Surrogate-model predictions

monoclinic ZrO2 (space group P21/c), N on O's site next to Na on Zr's site / estimated HSE06 (remark: shallow levels aren't counted) / transition level (-2/-4) above E_v: 2.83 eV
HfSiO4 (space group I41/amd), C on O's site next to a vacancy of O / surrogate HSE06 / binding energy of the complex for E_F at the VBM (energy released on pairing): -2.56 eV
zinc-blende InP (space group F4̄3m, no. 216), complex of a B-for-In substitution and a vacancy on the In sublattice / ML-HSE06 (remark: shallow levels aren't counted) / triple acceptor level (-2/-3) above E_v: 1.06 eV
BN (space group F4̄3m, no. 216), complex of a Si-for-B substitution and a W-for-B substitution / ML-predicted HSE06 (remark: shallow levels aren't counted) / triple donor level (+3/+2) above E_v: 1.76 eV
C (space group Fd3̄m, no. 227), complex of a substitutional B dopant and the Ni interstitial / ML-estimated HSE06 (remark: shallow levels aren't counted) / acceptor level (0/-1) above E_v: 3.59 eV
polar orthorhombic HfO₂, migration of the As interstitial, triply positive / surrogate HSE06 / migration barrier: 2.23 eV
4H-SiC (space group P6₃mc, no. 186), complex of an Al-for-Si substitution and a Ru-for-Si substitution / estimated HSE06 (remark: shallow levels aren't counted) / donor level (+1/0) above E_v: 1.3 eV
hexagonal La2O3 (space group P-3m1), Ti on La's site next to interstitial C / surrogate HSE06 (remark: shallow levels aren't counted) / transition level (+1/-1) below E_c: 1.87 eV
InGaZnO₄ (space group P2/m, no. 10), complex of a Ti-for-Ga substitution and a W-for-Ga substitution, ordered alloy / estimated HSE06 / binding energy of the complex for (Ti_Ga–W_Ga)•• from Ti_Ga• + W_Ga• (energy released on pairing): -0.21 eV
zinc-blende CdTe (space group F-43m), C on Te's site next to interstitial Mn / ML-HSE06 (remark: shallow levels aren't counted) / donor level (+1/0) above E_v: 0.12 eV
alpha-quartz SiO₂, complex of a Ga-for-Si substitution and a Sc-for-Si substitution / surrogate HSE06 (remark: shallow levels aren't counted) / donor level (+1/0) above E_v: 0.53 eV
α-quartz GeO₂, diffusion of the Te_O-V_O complex, doubly positive / ML-estimated r²SCAN / migration barrier: 3.12 eV